compound	method	remark	effective work function (EWF) [eV]
amorphous ZrO<sub>2</sub>/Co<sub>3</sub>Ti interface	ML-DFT (r2SCAN)	a learned potential made the glass; this method failed a lab check	4.15
amorphous ZrO<sub>2</sub>/La<sub>3</sub>Sb interface	ML-DFT (r2SCAN)	a learned potential made the glass; this method failed a lab check	3.54
amorphous HfSiO<sub>4</sub>/FeTa interface	ML-DFT (r2SCAN)	a learned potential made the glass; this method failed a lab check	4.14
amorphous HfO<sub>2</sub>/Mo<sub>3</sub>Rh interface	ML-DFT (r2SCAN)	a learned potential made the glass; this method failed a lab check	3.98
amorphous SiO<sub>2</sub>/crystalline Ni<sub>3</sub>Pt interface	ML-DFT (r2SCAN)	a learned potential made the glass; this method failed a lab check	4.77
largely disordered Be3Ni on amorphous ZrO2 with 7 O/nm² between them	ML-DFT (r2SCAN)	a learned potential made the glass; this method failed a lab check	3.67
amorphous HfO<sub>2</sub>/ZrGe interface	ML-DFT (r2SCAN)	a learned potential made the glass; this method failed a lab check	3.64
amorphous Al<sub>2</sub>O<sub>3</sub>/MoRu interface	ML-DFT (r2SCAN)	a learned potential made the glass; this method failed a lab check	4.17
largely disordered AgRe on amorphous HfSiO4	ML-DFT (r2SCAN)	a learned potential made the glass; this method failed a lab check	4.20
largely disordered GaRu on amorphous Al2O3 with 4.5 O/nm² between them	ML-DFT (r2SCAN)	a learned potential made the glass; this method failed a lab check	5.16
amorphous HfO<sub>2</sub>/Lu<sub>3</sub>Nb interface	ML-DFT (r2SCAN)	a learned potential made the glass; this method failed a lab check	3.30
amorphous SiO<sub>2</sub>/largely disordered OsZn interface	ML-DFT (r2SCAN)	a learned potential made the glass; this method failed a lab check	4.16